# Approximate values from a learned model for possibly hypothetical materials (not simulated directly)

[ML-DFT (r2SCAN)] Pd29Se4 (space group P4mm): imaginary relative permittivity (2nk) at 633 nm = 19.9
[ML-DFT (r2SCAN)] Ni5InAl2 (space group I4/mmm): imaginary relative permittivity (2nk) at 633 nm = 13.4
[ML-DFT (r2SCAN)] Mg2SnRh4Ge (space group P4/mmm): imaginary relative permittivity (2nk) at 633 nm = 17.1
[ML-DFT (r2SCAN)] Na10Ca2Tc3Bi2Pb3 (space group C2/m): imaginary relative permittivity (2nk) at 633 nm = 13.9
[ML-DFT (r2SCAN)] Sr2Lu3In2Co6Ag3 (space group Cmcm): imaginary relative permittivity (2nk) at 633 nm = 18.2
[ML-DFT (r2SCAN)] CeTiTaN3 (space group P21/m): imaginary relative permittivity (2nk) at 633 nm = 13.2
[ML-DFT (r2SCAN)] YInIr3 (space group Imma): imaginary relative permittivity (2nk) at 633 nm = 26.8
[ML-DFT (r2SCAN)] FeRh6Al (space group P4/mmm): imaginary relative permittivity (2nk) at 633 nm = 35.7
[ML-DFT (r2SCAN)] ScMn9NbSnC7 (space group P21/m): imaginary relative permittivity (2nk) at 633 nm = 22.5
[ML-DFT (r2SCAN)] YCoSiC (space group P4/nmm): imaginary relative permittivity (2nk) at 633 nm = 14.1
[ML-DFT (r2SCAN)] Hf5InAgOs3 (space group P-43m): imaginary relative permittivity (2nk) at 633 nm = 19.0
[ML-DFT (r2SCAN)] CaYPt2Al4 (space group Amm2): imaginary relative permittivity (2nk) at 633 nm = 17.3
[ML-r2SCAN+rVV10] Y2Pt2Bi (space group P4/mbm): imaginary relative permittivity (2nk) at 633 nm = 19.7
[ML-DFT (r2SCAN)] Al2TiTaN (space group P4/mmm): imaginary relative permittivity (2nk) at 633 nm = 21.4
[ML-DFT (r2SCAN)] MnZrRu2 (space group Fm-3m): imaginary relative permittivity (2nk) at 633 nm = 22.9
[ML-DFT (r2SCAN)] La2MgHfP4 (space group P2/m): imaginary relative permittivity (2nk) at 633 nm = 12.0